Estimates, from a fitted model

For each compound: ML-estimated bulk modulus [GPa]; ML-estimated shear modulus G [GPa]; ML-estimated Debye temperature [kelvin]
Na3BH6 = 18.8 12.0 415
SbVO = 99 45.5 322
Li1.6K0.4PdCl6 = 19.3 8.4 204
Dy2Pt2O7 = 217 90 403
Mg0.997Fe1.998Cr0.002Cd0.003O4 = 169 67 605
V0.9W0.1O2 = 183 75 562
Rb2Si4S9 = 19.8 11.1 238
Cd2O6 (P21/c, No. 14) = 72 27.2 314
EuNb9In3 = 130 55 267
P2Se0.06Te2.94 = 25.2 14.7 171
CsCu0.9Co0.1Cl3 = 16.3 7.7 152
La0.3Pt0.7Te2 = 66 29.8 204
Pr3EuO6 = 126 55 353
Be3Al1.96Cr0.04Si6Te18 = 27.7 14.2 186
W4N3 = 401 184 454
HoLiS2 = 52 32.7 312
Ca2C = 51 25.5 379
Gd2Cu2O5 = 113 50.0 361
SrFe(GeO3)2 = 103 46.0 413
I3O4 = 22.0 13.6 181
NaSc(Te2O5)2 = 37.8 23.9 279
Fe3Ni2Si3 = 182 89 514
strontium monohydride = 28.7 17.1 272
MgCd5O8 = 130 40.3 336